Formula; Symmetry; Theory; Energy of formation [eV per atom]
Mn3Be3Cd2Br16; R-3m; ML-r2SCAN+U+rVV10; -1.1